Estimates for ideal, clean interfaces

Cmcm CaTi2O4(010) on I4/mmm NbGa3(112); ML-estimated r2SCAN+rVV10; separation work: 2.04 J/m2